Crystal & Space group & Case & Method & Remark & Result \\
\hline
trigonal GaGeAsSe & P3m1, #156 & - & ML-r²SCAN+rVV10 & - & stiffness matrix element C11 115 GPa \\
monoclinic W5TaNb5O & C2/m, #12 & - & ML-DFT (r2SCAN) & - & density of states at the Fermi level 0.53 per eV per atom \\
Nb3HgB5 & P-3m1 & - & ML-DFT (r2SCAN) & - & crystal binding energy relative to isolated atoms 6.3 eV atom⁻¹ \\
amorphous Ni86Ta9Mg5 oxide & - & - & ML-r²SCAN+rVV10 & a learned potential made the glass & average bond length d_avg 2.06 Å \\
MnTaSe4 & P2/m & - & ML-r²SCAN+rVV10 & - & crystal binding energy relative to isolated atoms 4.5 eV atom⁻¹ \\
rhombohedral FrBrF2 & R-3m, #166 & - & ML-r²SCAN+rVV10 & - & crystallographic density D_x 5.0 g/cm³ \\
monoclinic RbBeP & C2/m, #12 & - & ML-r²SCAN + SOC & - & valence-band spin splitting 0.0 meV \\
rhombohedral Zr6Sc3B19Pd & R-3m, #166 & - & ML-DFT (r2SCAN) & - & CIELAB lightness L* 75 \\
cubic La3AlN & Pm-3m, #221 & - & ML-DFT (r2SCAN) & - & density of states at the Fermi level 0.43 per eV per atom \\
orthorhombic La3Bi5O8I4F4 & Cmm2, #35 & - & ML-r²SCAN+rVV10 & - & volume per atom 20 Å3/atom \\
LaVC2 & P422 & - & ML-DFT (r2SCAN) & - & Poisson ratio 0.30 \\
triclinic CZrO4 & P-1, #2 & - & ML-DFT (r2SCAN) & - & reflectivity below the band gap 0.10 \\
orthorhombic TiGeO4 & Cmmm, #65 & - & ML-DFT (r2SCAN) & - & electron polaron binding energy E_p 159 meV \\
SrCaPb2S4 & P4/nmm & interstitial S & ML-r²SCAN+rVV10 with HSE06 band edges & further charges may be stable & E_CBM - E(+1/0) 1.4 eV \\
Ti4Ni15Zn & P4/mmm & - & ML-DFT (r2SCAN) & - & interband contribution to ε_2 at 2 eV 43 \\
orthorhombic La2O3(101) surface & Pnma, #62 & - & ML-r²SCAN+rVV10 & - & predicted E_g(surface) 3.0 eV \\
TiCl4 & P42/mnm & - & ML-r²SCAN+U+rVV10 shifted to the HSE06 gap & - & refractive index at 589 nm (E ⊥ c) 2.0 \\
monoclinic Mn2ZnH6 & P21/c, #14 & - & ML-DFT (r2SCAN) & - & magnetic energy difference ΔE = E_other − E_FM (lowest-energy other order) -107 meV per magnetic atom \\
orthorhombic perovskite BiInO3 & Pna21, #33 & - & ML-DFT (r2SCAN) & - & widest phononic band gap 11 1/cm \\
Li2In4AlP3Se4 & C2 & - & ML-r²SCAN+rVV10 & - & predicted direct band gap 1.7 eV \\
YNi2 (110) [Fd-3m] deposited on hafnium (0001) [P63/mmc] & - & - & ML-r²SCAN+rVV10 & - & CPD -0.5 eV \\
triclinic MnIn2Se3S & P1, #1 & at a temperature of 300 K & ML-r²SCAN+rVV10 & - & volumetric heat capacity at constant volume 1.5 MJ/(m³ K) \\
monoclinic Y2Sc4MoN8 & Cm, #8 & - & ML-DFT (r2SCAN) & - & predicted direct band gap 0.9 eV \\
monoclinic Ca3AlAs3(010) surface & P21/c, #14 & - & ML-DFT (r2SCAN) & - & predicted E_g(surface) 1.5 eV \\